At the ML-r²SCAN with hybrid band edges level, a-Zr<sub>0.9</sub>Nb<sub>0.1</sub>O<sub>1.49</sub>N<sub>0.37</sub>/4H-SiC (remark: a learned potential made the glass; this method failed a lab check) shows a conduction band offset (Zr<sub>0.9</sub>Nb<sub>0.1</sub>O<sub>1.49</sub>N<sub>0.37</sub> relative to 4H-SiC) of -0.4 eV. At the ML-r²SCAN level, Ra8Ca7CuO16 (P1) shows a K<sub>0</sub> of 76 GPa. At the ML-r²SCAN and r²SCAN+rVV10 level, SnSrSe<sub>2</sub> (Pmc2<sub>1</sub>) shows an optical permittivity ε<sub>opt</sub> of 11. According to ML-r²SCAN+rVV10, TaCs2SCl5 (I4mm) has an average electron effective mass of 2.0 m_0. At the ML-r²SCAN level, SrHCl (P6522) (at 300 K) shows a lattice contribution to thermal conductivity in the isotopically pure limit of 4 W m⁻¹ K⁻¹. At the ML-r²SCAN level, amorphous Ca41Co36Zr23 (remark: a learned potential made the glass) shows a density ρ of 3.7 g/cc. At the ML-r²SCAN+rVV10 level, a film of Li(110) on CdF<sub>2</sub>(110) (remark: this method failed a lab check) shows a work of separation of 2.5 J m⁻². According to ML-r²SCAN, YAl<sub>2</sub>Ba<sub>5</sub> (I4/mcm) has a K<sub>0</sub> of 16 GPa. At the ML-r²SCAN+rVV10 with HSE06 band edges level, LaRhO<sub>3</sub>(100) (Pnma)/Cu<sub>2</sub>SiS<sub>3</sub>(010) (Cc) shows a valence band offset (LaRhO<sub>3</sub> relative to Cu<sub>2</sub>SiS<sub>3</sub>) of -0.6 eV. According to ML-HSE06, Li3SbTe3 (P213) has an optical permittivity ε<sub>opt</sub> of 7.9. At the ML-r²SCAN level, the a-Al<sub>2</sub>O<sub>3</sub>–crystalline W<sub>3</sub>Zn interface (remark: a learned potential made the glass) shows a work per unit area to separate the interface without relaxation of 2.4 J m⁻². At the ML-r²SCAN+rVV10 level, NbMnTe<sub>5</sub> (P-62m) shows a predicted energy gap of 0.0 eV. At the ML-r²SCAN level, the a-HfO<sub>2</sub>–SiSb interface (remark: a learned potential made the glass; this method failed a lab check) shows an EWF of 4.0 eV. At the ML-r²SCAN level, Co<sub>2</sub>RbSe<sub>2</sub> (I4/mmm) shows a K<sub>0</sub> of 41 GPa. At the ML-r²SCAN+U and HSE06 level, Ni<sub>3</sub>Mg<sub>5</sub>S<sub>8</sub> (R-3m) shows an ε<sub>s</sub> of 14. At the ML-r²SCAN+U level, CsSc(CO3)2 (R-3) shows a hole mass of 5 m_0.